Machine-learning estimates for known or invented materials.

According to ML-r²SCAN+rVV10, tetragonal K2HgSiTe4 (I-42m) (remark: without LO-TO splitting) has a highest optical phonon frequency at Γ of 345 cm-1. At the ML-r²SCAN+U level, orthorhombic ScTi3Tl2V3O14 (P212121) (remark: without LO-TO splitting) shows a highest optical phonon frequency at Γ of 884 cm-1. At the ML-DFT (r2SCAN) level, Hf5GaAs3 (Cmmm) (remark: without LO-TO splitting) shows a highest optical phonon frequency at Γ of 266 cm-1. At the ML-DFT (r2SCAN) level, ScYbIrO6 (P-31c) (remark: without LO-TO splitting) shows a highest optical phonon frequency at Γ of 726 cm-1. According to ML-r²SCAN+U+rVV10, Fe7Ti5O18 (P1) (remark: without LO-TO splitting) has a highest optical phonon frequency at Γ of 725 cm-1. According to ML-DFT (r2SCAN), Ca6SnO8 (Fm-3m) (remark: without LO-TO splitting) has a highest optical phonon frequency at Γ of 541 cm-1. According to ML-DFT (r2SCAN), cubic Sn6Ge2Sb3Ir3Se19 (P213) (remark: without LO-TO splitting) has a highest optical phonon frequency at Γ of 258 cm-1. According to ML-r²SCAN+U, monoclinic Sr3CoIrO6 (C2/c) (remark: without LO-TO splitting) has a highest optical phonon frequency at Γ of 652 cm-1. At the ML-DFT (r2SCAN) level, rhombohedral Ca6MgO7 (R-3m) (remark: without LO-TO splitting) shows a highest optical phonon frequency at Γ of 538 cm-1. At the ML-DFT (r2SCAN) level, monoclinic Na3Ca2SbS6 (C2/m) (remark: without LO-TO splitting) shows a highest optical phonon frequency at Γ of 304 cm-1. At the ML-r²SCAN+U level, rhombohedral Ru2Si2O7 (R3) (remark: without LO-TO splitting) shows a highest optical phonon frequency at Γ of 1000 cm-1. At the ML-hybrid DFT (HSE06) level, Cu2Ti6O13 (C2/m) (remark: without LO-TO splitting) shows a highest optical phonon frequency at Γ of 890 cm-1. According to ML-DFT (r2SCAN), SrBiO3 (P-1) (remark: without LO-TO splitting) has a highest optical phonon frequency at Γ of 568 cm-1. At the ML-r²SCAN+rVV10 level, RaZrS3 (P63/mmc) (remark: without LO-TO splitting) shows a highest optical phonon frequency at Γ of 394 cm-1. According to ML-DFT (r2SCAN), LiIr2O4 spinel (remark: without LO-TO splitting) has a highest optical phonon frequency at Γ of 636 cm-1. According to ML-DFT (r2SCAN), rhombohedral Na4Li2Ag6Ge3 (R-3m) (remark: without LO-TO splitting) has a highest optical phonon frequency at Γ of 289 cm-1. According to ML-DFT (r2SCAN), tetragonal La2YGaN (P4/mmm) (remark: without LO-TO splitting) has a highest optical phonon frequency at Γ of 367 cm-1. At the ML-DFT (r2SCAN) level, orthorhombic BaTaNbO6 (Pmn21) (remark: without LO-TO splitting) shows a highest optical phonon frequency at Γ of 901 cm-1. At the ML-r²SCAN+rVV10 level, monoclinic Ba3SrAl3GaN4O4 (C2) (remark: without LO-TO splitting) shows a highest optical phonon frequency at Γ of 789 cm-1. According to ML-DFT (r2SCAN), orthorhombic ScMgSN (Pca21) (remark: without LO-TO splitting) has a highest optical phonon frequency at Γ of 580 cm-1. According to ML-DFT (r2SCAN), Tl2Si3O7 (P-1) (remark: without LO-TO splitting) has a highest optical phonon frequency at Γ of 1146 cm-1. At the ML-r²SCAN+rVV10 level, tetragonal Zn7In2As2Se7 (I4mm) (remark: without LO-TO splitting) shows a highest optical phonon frequency at Γ of 260 cm-1. At the ML-r²SCAN+U level, CuZn2V2O8 (P21/c) (remark: without LO-TO splitting) shows a highest optical phonon frequency at Γ of 930 cm-1. At the ML-DFT (r2SCAN) level, tetragonal Mo5In2Ag (I4/mcm) (remark: without LO-TO splitting) shows a highest optical phonon frequency at Γ of 277 cm-1. At the ML-DFT (r2SCAN) level, trigonal Bi7Ru16VO48 (P-31m) (remark: without LO-TO splitting) shows a highest optical phonon frequency at Γ of 699 cm-1. According to ML-r²SCAN+U, triclinic Ti2BeZnSn2O10 (P-1) (remark: without LO-TO splitting) has a highest optical phonon frequency at Γ of 847 cm-1. According to ML-DFT (r2SCAN), orthorhombic Al5B6 (Cmmm) (remark: without LO-TO splitting) has a highest optical phonon frequency at Γ of 952 cm-1. According to ML-r²SCAN+U, triclinic Fe2B2O5 (P-1) (remark: without LO-TO splitting) has a highest optical phonon frequency at Γ of 1418 cm-1. At the ML-DFT (r2SCAN) level, tetragonal Sr4Fe4TeSe4OF4 (I4/mmm) (remark: without LO-TO splitting) shows a highest optical phonon frequency at Γ of 392 cm-1. According to ML-DFT (r2SCAN), trigonal CsCuZnF6 (P312) (remark: without LO-TO splitting) has a highest optical phonon frequency at Γ of 513 cm-1. According to ML-DFT (r2SCAN), Ta3As (P42/n) (remark: without LO-TO splitting) has a highest optical phonon frequency at Γ of 281 cm-1. According to ML-DFT (r2SCAN), defect chalcopyrite ZnAl2Te4 (remark: without LO-TO splitting) has a highest optical phonon frequency at Γ of 324 cm-1.